Values estimated by a neural network for possibly hypothetical materials

orthorhombic Hf2Mn7In2Fe2 in Pmmm by ML-r2SCAN meta-GGA -> reflectance (dip in reflectance) 48 %